Values estimated by a neural network for possibly hypothetical materials.

When a Sn-on-Te antisite defect in Ge4 Se1 Sn1 Te4 [R3m, rhombohedral] is calculated with ML-r2SCAN+rVV10 with HSE06 band edges (remark: further charges may be stable), the (1+/0) CTL above the VBM is 0.01 eV. We ran ML-HSE on interstitial Ba in BaCa2As2 [P-3m1] (remark: further charges may be stable) and found that its (1+/0) CTL above the VBM is 2.07 eV. We ran ML-HSE on a Sn self-interstitial in Sr-Sn compound Sr₂Sn [Pnma, orthorhombic] (remark: further charges may be stable) and found that its (1+/0) CTL above the VBM is 0.22 eV. We ran ML-HSE on an As vacancy in As1 Be1 Ge1 P1 [I2₁2₁2₁, orthorhombic] (remark: further charges may be stable) and found that its (1+/0) CTL above the VBM is 0.39 eV. We ran ML-HSE on a F substitutional on O in Ca3 O1 Si1 [Imma, orthorhombic] (remark: further charges may be stable) and found that its (1+/0) CTL above the VBM is 0.55 eV. We ran ML-HSE on Cr on Mg's site in Mg2VN3 [Cmc21] (remark: further charges may be stable) and found that its (1+/0) CTL above the VBM is 2.29 eV. We ran ML-HSE on an In substitutional on Cd in Cd3 Mn2 P10 Si5 [C2/c, monoclinic] (remark: further charges may be stable) and found that its (1+/0) CTL above the VBM is 1.64 eV. We ran ML-r2SCAN+rVV10 with HSE06 band edges on a Mn self-interstitial in magnesium manganese telluride MgMnTe₂ [R3̄m, rhombohedral] (remark: further charges may be stable) and found that its (1+/0) CTL above the VBM is 1.05 eV.